Estimated by a model fitted to DFT

ML-estimated r2SCAN+rVV10 gives trigonal Sb2Te(0001)/L10 NbIr(100) a work of separation of 2.4 J/m².
ML-estimated r2SCAN+rVV10 predicts that orthorhombic ZrSi(010)/hexagonal ZrNi3(0001) has a work of separation of 3.6 J/m².
ML-estimated r2SCAN+rVV10 gives Fm-3m LaBi(100) on Fm-3m LaSe(100) a work of separation of 0.8 J/m².
ML-estimated r2SCAN+rVV10 gives orthorhombic MgGeN2(100)/tetragonal GeO2(110) a work of separation of 1.3 J/m².
ML-estimated r2SCAN+rVV10 predicts that Au(001) on PbF2(111) (fluorite structure) (remark: this method failed a lab check: a work of adhesion's change between two substrates) has a work of separation of 0.6 J/m².
ML-estimated r2SCAN+rVV10 predicts that fcc Pd(100)/tetragonal SrCu2O2(101) (remark: this method failed a lab check: work of separation) has a work of separation of 1.4 J/m².
ML-estimated r2SCAN+rVV10 predicts that the B-terminated rhombohedral MoB2-type MoB2(0001)/Cd(0001) interface (remark: this method has passed no lab check, and failed one on pairs that react) has a work of separation of 1.4 J/m².
ML-estimated r2SCAN+rVV10 gives tetragonal NbP(001)/tetragonal NiF2(100) (remark: this method failed a lab check: work of separation) a work of separation of 1.3 J/m².
ML-estimated r2SCAN+rVV10 gives hexagonal Zr(0001)/trigonal ZrTe2(0001) a work of separation of 1.8 J/m².
ML-estimated r2SCAN+rVV10 gives tetragonal Mo5Si3(100)/rhombohedral PdCoO2(0001) a work of separation of 5.3 J/m².
ML-estimated r2SCAN+rVV10 gives kesterite Cu2ZnSnS4(100)/orthorhombic Ta3N5(110) a work of separation of 0.8 J/m².
ML-estimated r2SCAN+rVV10 gives C2/m NbAs2(10-1) on I41md TaAs(001) a work of separation of 3.1 J/m².
ML-estimated r2SCAN+rVV10 predicts that orthorhombic NbB(111)/WC-type ZrTe(10-11) has a work of separation of 3.2 J/m².
ML-estimated r2SCAN+rVV10 predicts that cubic PtAl(110)/tetragonal PbTiO3(100) (remark: this method failed a lab check: work of separation) has a work of separation of 1.9 J/m².
ML-estimated r2SCAN+rVV10 gives I-4 Ni3P(110) on Pnma NiGe(101) a work of separation of 3.3 J/m².
ML-estimated r2SCAN+rVV10 gives bcc Li(110)/orthorhombic Pt2Ge3(100) a work of separation of 2.4 J/m².
ML-estimated r2SCAN+rVV10 gives cubic PdCu3(111)/cubic Mg2Ge(111) (remark: this method failed a lab check: work of separation) a work of separation of 1.8 J/m².
ML-estimated r2SCAN+rVV10 predicts that oP10-CrB4(100)/double perovskite Ca3WO6(001) (remark: this method failed a lab check: work of separation) has a work of separation of 2.6 J/m².
ML-estimated r2SCAN+rVV10 gives tetragonal TaMoN(001)/hexagonal ZrB2(10-11) a work of separation of 2.1 J/m².
ML-estimated r2SCAN+rVV10 predicts that P-62m Pt2Ge(11-21) on Pm-3m HfIr3(111) has a work of separation of 3.8 J/m².
ML-estimated r2SCAN+rVV10 gives cubic ScPtSb(110)/cubic GaN(110) a work of separation of 2 J/m².
ML-estimated r2SCAN+rVV10 gives hexagonal HfB2(10-11)/B27-TiB(210) a work of separation of 4.1 J/m².
ML-estimated r2SCAN+rVV10 gives cubic Ir(100)/tetragonal ZrSiSe(001) a work of separation of 1.9 J/m².
ML-estimated r2SCAN+rVV10 predicts that NiAs-type RhTe(10-10)/cubic LaPt2(110) has a work of separation of 2.1 J/m².